formula & space group & functional & E_coh [eV per atom] \\
\hline
YSnTe3 & C2/m & ML-r2SCAN+rVV10 & 3.93 \\
Au2GaAlSe4 & I-4 & ML-r2SCAN+rVV10 & 3.58 \\
Mn3Co & Cmcm & ML-DFT-r2SCAN & 3.67 \\
(NH4)4Rh(NO3)Cl6 & R32 & ML-r2SCAN+rVV10 & 3.42 \\